Values estimated by a neural network for real and hypothetical materials:

| formula | symmetry | method | result |
|---|---|---|---|
| SrHf4N6 | Cmcm | ML-r²SCAN with spin–orbit coupling | k-linear spin-splitting coefficient of the valence band 0.000 eV Å |
| NiGe3 | #62 | ML-r²SCAN | Young's modulus 134 GPa |
| Mg4Ti5Te5O6 | P4mm | ML-r²SCAN | A^U 1.0 |
| Ca3BN3 | P4/mmm | ML-r²SCAN | predicted change in band gap per unit volumetric strain -0.3 eV |